Estimates, from a fitted model

Table. ML-estimated phonon thermal conductivity [W/(m K)].
Ca0.9702Sr0.0098Fe4Sb12.08 = 1.64
ZrTl$_{2}$O$_{3}$ = 2.10
Ce$_{0.4914}$Ca$_{0.4186}$Fe$_{4}$Sb$_{11.97}$ (Im$\bar{3}$) = 1.36
Pb$_{0.86}$Sn$_{0.14}$S = 0.86
Fe$_{3}$Ru = 22.1
Al4Co3Pd13Sb3 = 2.19
Ca$_{7}$In$_{4}$Sb$_{9}$ (Pmmn) = 0.98
Al$_{67}$Cu$_{8.7}$W$_{24.3}$ = 6.8